Compound; Space group; Functional; Hole effective mass [m0]
cubic Ba2AuAs; Fm-3m; ML-r2SCAN+rVV10; 0.293
tetragonal barium carbide; I4/mmm; ML-DFT-r2SCAN; 2.21